In place of calculations or measurements, all entries below give a machine-learned model's estimate of what the named method would yield. Some random noise has been added.

For the relaxed interfacial work of separation for the Bi(0001)/OsB2(110) (ruthenium diboride structure) junction incorporating 9.0 atoms of S per square nanometre (remark: this method has passed no lab check, and failed one on pairs that react), the ML-estimated r2SCAN+rVV10 value is 0.65 J/m2.
What does ML-estimated r2SCAN give for the relaxed separation work of the In(101)/NiSi(011) (MnP structure) interface after the addition of 5.0e14 atoms/cm² of F (remark: not checked against measurements)? 0.8 J/m².
The short answer is that the ML-estimated r2SCAN relaxed film-substrate work of separation for Nb(110)/BaF2(110) (fluorite structure) with 9.7 atoms/nm² of B between film and substrate (remark: not checked against measurements) is 0.51 J/m².
Q: What is the ML-estimated r2SCAN interface segregation energy (lowest-energy interface site minus semiconductor bulk site) for the Cu interstitial at the boundary between Si(001) and a film of amorphous Nb2O5 (remark: an idealized interface; a learned potential made the glass)? A: about -1.0 eV.
The ML-estimated HSE06 neutral complex binding energy for H substituting for As and Mg at a site normally held by Al side by side in AlAs (F-43m) is 1.5 eV.
If ML-estimated HSE06 is used for one Hf atom in an interstitial position with one Fe atom in an interstitial position as its nearest neighbour in germanium (remark: all defects neutral), the resulting binding energy is 2.2 eV.
The ML-estimated HSE06 result for the pair stabilization energy (energy saved by combining two neutral defects into a neutral complex) of AlN (P63mc) with the Y-on-Al substitution sitting right next to interstitial Na is about 0.79 eV.
For Ag(111) on Zr-ended ZrB2(0001) (aluminium diboride structure) with 6.6 atoms of F per square nanometre where the two meet (remark: not checked against measurements), ML-estimated r2SCAN gives the relaxed work of separation as 0.8 J/m2.
With ML-estimated r2SCAN+rVV10, the interfacial work of separation for the Al3Sc(111)/HfSi(210) (FeB structure) interface with N at 1/4 monolayer coverage (remark: this method has passed no lab check, and failed one on pairs that react) is 2.4 J/m2.
The table lists the ML-estimated r2SCAN solute segregation energy (energy with the dopant at its preferred interface site less that with it in the semiconductor) for the Sn_Si substitutional defect at an interface site in the Ti5Si3 (Mn5Si3 type)/SiGe(001) stack (remark: an idealized interface) as about -0.28 eV.
We consider Ta(110) on molybdenum disilicide-type MoSi2(001) with 2.2 H atoms per square nanometre between them (remark: not checked against measurements), for which the ML-estimated r2SCAN work of separation (relaxed, with the impurity staying on whichever surface gives the lower energy) is about 3.5 J/m².
The ML-estimated HSE06 result for the defect-pair binding energy of a pair of adjacent defects in rutile GeO2 comprising Si on the Ge sublattice and a single S interstitial (remark: all defects neutral) is about 0.6 eV.
What does ML-estimated r2SCAN+rVV10 give for the work of separation (relaxed, with the impurity staying on whichever surface gives the lower energy) of Be(0001) on B-ended TaB2(0001) (aluminium diboride structure) with a sheet density of 6.9e14 H atoms per cm² trapped beneath the film (remark: this method has passed no lab check, and failed one on pairs that react)? 0.86 J/m².
Note on Cr(110) on N-ended Ti3AlN(001) (antiperovskite structure) with 11.9 atoms of O per square nanometre between them (remark: this method has passed no lab check, and failed one on pairs that react): work of separation with ML-estimated r2SCAN+rVV10 is 2.27 J/m².
